Rb₂Ge₂Se₅ (C2/c) by ML-r2SCAN+rVV10 -> estimated bandgap energy 2.03 eV
amorphous 68.6SnO₂·10.3In₂O₃·17.1SiO₂·4Al₂O₃ by ML-r2SCAN+rVV10 (remark: a learned potential made the glass) -> elastic modulus (E) 115 GPa
CaYAgS₃ (P2₁/m) by ML-r2SCAN+rVV10 -> electron effective mass m* 0.51 mₑ
VPd₆Al(103) (P4/mmm) by ML-RPBE -> Ead of H using RPBE -0.41 eV